Predictions of a model fitted to DFT for possibly hypothetical materials.

Ba$_3$In$_2$Ga$_4$ (space group C2/m) by ML-r²SCAN → ε$_2$^inter(1 eV) 20.8
CaCoGe (space group P4/nmm) by ML-r2SCAN+rVV10 → ε$_2$^inter(1 eV) 21.3